{"compound": "Y₅Co₂Te₂(001) surface", "space_group": "Cmcm, orthorhombic", "method": "ML-RPBE", "RPBE Ead(OH) [eV]": -2.15}
{"compound": "a-(Al₂O₃)₀.₃₆₉(Y₂O₃)₀.₂₇(SiO₂)₀.₃₆₁", "method": "ML-DFT (r2SCAN)", "remark": "a learned potential made the glass", "ΔEf [eV atom⁻¹]": -3.32}
{"compound": "Au₃Rh₃Zn₂", "space_group": "Pmmm, orthorhombic", "method": "ML-DFT (r2SCAN)", "ħω_p [eV]": 4.72}
{"compound": "DyCo₂In", "space_group": "Pmma, orthorhombic", "method": "ML-DFT (r2SCAN)", "formation enthalpy [eV atom⁻¹]": -0.29}
{"compound": "P63/mmc Cr2AlC(0001) on F-43m GaSb(111)B, fit 4", "method": "ML-r²SCAN+rVV10", "remark": "this method failed a lab check", "ideal work of separation (W_sep) [J m⁻²]": 3.24}
{"compound": "SrBi2CO6", "space_group": "R3", "method": "ML-DFT (r2SCAN)", "electron effective mass [m0]": 0.99}
{"compound": "MoSeI", "space_group": "F-43m", "method": "ML-DFT (r2SCAN)", "compression modulus [GPa]": 51.2}
{"compound": "NaSbO₃/LaAl₀.₂₅In₀.₇₅O₃ interface (substrate: Y₀.₅Bi₀.₅Sc₀.₅Lu₀.₅O₃(001))", "method": "an ML model of a dielectric-dependent hybrid+SOC", "remark": "this method failed a lab check", "ΔEc (second layer relative to the first layer) [eV]": 3.22}
{"compound": "Ba₂CaO₃", "space_group": "P3̄m1, trigonal", "system": "interstitial silver", "method": "an ML model of the study of a defect (r²SCAN, against HSE06's band edges)", "remark": "further charges may be stable", "E_f(defect) at EF = (EV + EC)/2 for the most favorable chemical potentials [eV]": 2.78}
{"compound": "Co₄H", "space_group": "Pm3̄m, cubic", "method": "ML-DFT (r2SCAN)", "bulk resistivity at room temperature [μΩ cm]": 7.1}
{"compound": "InSbS₃(112̄0) surface", "space_group": "R3m, rhombohedral", "method": "ML-r²SCAN+rVV10", "ionization potential [eV]": 5.75}
{"compound": "a-(SiO₂)₀.₉₃(Y₂O₃)₀.₀₇", "method": "an ML model of a learned potential", "density (d) [g/cc]": 2.52}